Within ML-G0W0 with spin-orbit coupling, monoclinic Pb1 Se6 Si2 (Pm, no. 6) is found to have an estimated Eg of 1.78 eV.
monoclinic Co1 O8 Re2 (C2/m, no. 12) was studied in ML-r2SCAN+U+rVV10 (remark: without LO-TO splitting), where its top zone-centre optical mode equals 1031 cm^-1.
Within ML-HSE06 hybrid DFT, amorphous Si17Sb19Se64 (remark: a learned potential made the glass) is found to have an estimated band gap (tail states excluded) of 2.43 eV.
Within ML-r2SCAN+rVV10 with HSE06 band edges, a film of rhombohedral Bi2GeTe4(0001) on cubic ZnGa2O4(110) is found to have a valence band offset of Bi2GeTe4 with respect to ZnGa2O4 of 2.92 eV.
Within ML-r2SCAN+rVV10, amorphous Si0.55B0.25Zn0.1P0.1O1.82 (remark: a learned potential made the glass) is found to have a per-atom formation energy of -2.69 eV/atom.
monoclinic Al4 O8 Zr1 (C2/m, no. 12) was studied in ML-r2SCAN meta-GGA, where its αV/3 at 300 K equals 3.6 ppm/°C.
Within ML-r2SCAN meta-GGA, the (311) surface of cubic Ba1 H2 (Fm-3m, no. 225) is found to have an E_surf of 0.40 J/m^2.
RbPuF4 (Pnma) was studied in ML-r2SCAN+U+rVV10, where its shear modulus G equals 27.3 GPa.
an amorphous Al0.5Sc0.5O1.09P0.27/1L-MoTe2 gate stack was studied in ML-r2SCAN with hybrid band edges (remark: a learned potential made the glass; this method failed a lab check), where its conduction band offset of Al0.5Sc0.5O1.09P0.27 with respect to MoTe2 equals 1.82 eV.
Ga0.25In0.75As/Al0.75In0.25Sb, strained to GaSb (001) was studied in ML-HSE06 + spin-orbit coupling (remark: this method failed a lab check), where its valence band offset of In0.75Ga0.25As with respect to In0.25Al0.75Sb equals -0.29 eV.
tetragonal Au1 N1 O4 (P42/m, no. 84) was studied in ML-r2SCAN meta-GGA, where its electron effective mass equals 4.5 mₑ.
a film of orthorhombic LaInO3(110) on tetragonal AlInAs2(112) [zincblende (110)] was studied in ML-r2SCAN+rVV10 with HSE06 band edges, where its valence band offset of LaInO3 with respect to AlInAs2 equals -2.41 eV.
Within an ML model of a dielectric-dependent hybrid + spin-orbit coupling, PbZrO3/PbGeO3, strained to LSAT (001) (remark: this method failed a lab check) is found to have a valence band offset of PbZrO3 with respect to PbGeO3 of 0.22 eV.
the interface between Au2Ga and AlN(0001) was studied in ML-r2SCAN with HSE06 band edges (remark: this method failed a lab check), where its electron Schottky barrier equals 2.48 eV.
Within ML-r2SCAN meta-GGA, monoclinic Nb6 Rh27 Sc5 Tc4 (Pm, no. 6) is found to have an estimated Eg of 0.00 eV.
Within ML-r2SCAN+rVV10, orthorhombic RuP2(101) on top of hcp Lu(0001) (remark: this method failed a lab check) is found to have a work of separation of 4.15 J/m^2.
Within ML-HSE06 hybrid DFT, C on the P site (C_P) in hexagonal In2 P2 Sr1 (P63/mmc, no. 194) (remark: further charges may be stable) is found to have a trap level Et − Ev (0/1-) of 0.00 eV.
rhombohedral Sb2 Sn1 Sr1 (R3m, no. 160) was studied in ML-HSE06 hybrid DFT, where its estimated Eg equals 0.00 eV.
Within ML-r2SCAN+U and HSE06, orthorhombic Hf1 Na2 Ni1 O4 (Cmc21, no. 36) is found to have an optical dielectric constant of 3.44.
Within ML-PBEsol + spin-orbit coupling, tetragonal Ce2 Cu1 P4 (P-4m2, no. 115) is found to have a ρ(300 K) of 35.9 μΩ-cm.
triclinic Ag7 Bi6 Cs4 Na1 Rb6 (P1, no. 1) was studied in ML-r2SCAN+rVV10, where its hole effective mass equals 3.04 mₑ.
1L-HfSe2 on a Ta2Se electrode was studied in ML-r2SCAN+rVV10, where its unrelaxed work of separation W_sep equals 0.38 J/m^2.
tetragonal Ni1 Sc2 Si1 Zr2 (P4/mcc, no. 124) was studied in ML-r2SCAN meta-GGA, where its estimated Eg equals 0.00 eV.
triclinic Ru1 Se4 W2 (P-1, no. 2) was studied in ML-r2SCAN meta-GGA, where its electron effective mass equals 0.87 mₑ.
S vacancy in SrCu2S2 (I41/amd) (in the growth that favours it most) was studied in ML-r2SCAN+rVV10 with HSE06 band edges (remark: further charges may be stable), where its formation energy (EF = Eg/2) equals 2.56 eV.
The (111) surface of tetragonal Ge2 Zr3 (P4/mbm, no. 127) was studied in ML-DFT (PBEsol), where its electron work function equals 4.11 eV.
crystalline Nb3TiC4 deposited on amorphous ZrO2 was studied in ML-r2SCAN meta-GGA (remark: a learned potential made the glass; this method failed a lab check), where its effective workfunction Φ_eff equals 4.11 eV.
tetragonal Bi1 Br2 F2 Sc1 Te1 (I-4, no. 82) was studied in ML-r2SCAN meta-GGA, where its high-frequency dielectric constant ε∞ (r2SCAN) equals 5.86.
The (101) surface of Dion–Jacobson layered perovskite KCa2Nb3O10 (P21/m, no. 11) was studied in ML-r2SCAN meta-GGA, where its ionization potential (IP) equals 5.71 eV.
Within ML-r2SCAN+rVV10, monoclinic Br4 Cl8 Dy3 Lu1 (C2/m, no. 12) is found to have an E_f of -2.47 eV/atom.
Within ML-r2SCAN+rVV10, amorphous P0.29Se0.39S0.32 (remark: a learned potential made the glass) is found to have a mass per unit volume of 3.08 g/cc.
Within ML-HSE06 + spin-orbit coupling, Al0.6875In0.3125N/Ga0.5625Al0.4375N, strained to ZnO (0001) (remark: this method failed a lab check) is found to have a conduction band offset of Al0.4375Ga0.5625N with respect to In0.3125Al0.6875N of 0.61 eV.